Crystal, Symmetry, Case, Functional, Remark, Result
Ba2CaIrO6, #12, -, "ML-HSE06, on the structure from r2SCAN, of the electrons alone, at long wavelengths", -, birefringence 0.031
CaVF5, #15, -, ML-HSE06, -, electronic polarisability 6.7 Å³ per formula unit
Mg5IrAu2, #55, -, ML-r2SCAN, -, highest plasma frequency 4.93 eV
Al3Sc2Hf3, #71, -, ML-r2SCAN, -, universal anisotropy index 2.29
La2FeSn8Pt3, R3m, -, ML-r2SCAN, -, daylight through a 10 nm film 19.6 %
Rb2Mg2Ga2PbF14, #2, -, ML-r2SCAN, -, vibrational free energy (100 K) 44.9 meV/atom
NaMgAs(001) contacted by LaS(100), -, -, ML-r2SCAN+rVV10 with HSE06 band edges, this method failed a lab check, hole barrier 1.69 eV
InxGa1−xAs (x = 0.5625)/Hg0.25Zn0.375Mg0.375S0.0625Se0.9375 on a (110) GaAs substrate, -, -, ML-HSE06 + SOC, -, estimated second layer's gap 1.84 eV
Sn(100) coating on Mo-terminated SrMoO3(001), -, -, ML-r2SCAN+rVV10, -, spacing 2.63 Å
La2Au3Zn6, P-62m, -, ML-r2SCAN, -, Poisson ratio 0.403
BP3O9, #15, "O self-interstitial, optimal growth conditions for forming the defect", ML-r2SCAN with HSE06 band edges, further charges may be stable, formation energy with Fermi level at valence band top (charge +2) 1.84 eV
Sr2PdGa8, P4/mmm, -, ML-r2SCAN, -, elastic constant (C66) 33.8 GPa
InTiTe2, P-3m1, -, ML-r2SCAN+rVV10, -, wavelength (dip in reflectance) 548 nm
Eu2GaAsS5, #6, -, ML-r2SCAN+rVV10, -, estimated least direct gap slope with log volume 0.64 eV
C6H10CuN2O6Se, #2, -, ML-r2SCAN+rVV10 shifted to the HSE06 gap, -, onset of direct absorption at 1 per μm 4.23 eV
K2MnBr4, #11, -, ML-r2SCAN+U+rVV10 and HSE06, -, electronic polarisability 20.3 Å³ per formula unit